ML estimates for real and hypothetical materials:

compound & space group & system & method & remark & result \\
\hline
Ta3VRu4 & Pmmm & (112) surface & ML-r2SCAN+rVV10 & - & vacuum work function 4.6 eV \\
Mo6La6Ba4Se19O12 & I23, no. 197 & - & ML-r2SCAN, quasi-harmonic to first order & - & α_V/3 at 300 K (r2SCAN) 13 ppm/K \\
KMgPO4 & P63 & - & ML-PBEsol & - & estimated VBM–CBM gap 4.6 eV \\
ordered Sr0.4Ca0.6F2 & C2/m, no. 12 & native F interstitial (F_i) & ML-HSE06 & further charges may be stable & trap level E_t − E_v (+/0) 0.5 eV \\
Ta2Mg3O8 & Cmce, no. 64 & - & ML-r2SCANh & - & low-frequency dielectric constant 8 \\
(110) ordered Zr0.5Hf0.5C surface & C2/m, no. 12 & - & ML-r2SCAN & - & surface energy γ 3.1 J/m^2 \\
Hf5Si3 contact to GaP (001) & - & - & ML-r2SCAN with HSE06 band edges & this method failed a lab check & n-type Schottky barrier 1.1 eV \\
ZrAl5Bi3O14 & P321, no. 150 & - & ML-r2SCAN & - & estimated VBM–CBM gap 3.6 eV \\